Values estimated by a neural network for possibly hypothetical materials:

Calculations on a (21̄1̄2) slab of GaPa₂LaBaS₈ [P31m, No. 157] with ML-r2SCAN+rVV10 yield an ionization potential (IP) of 5.09 eV.
With ML-r2SCAN+rVV10, we obtain for amorphous Zr85Al15 oxynitride with 8% N (remark: a learned potential made the glass) a formation energy per atom of -3.43 eV per atom.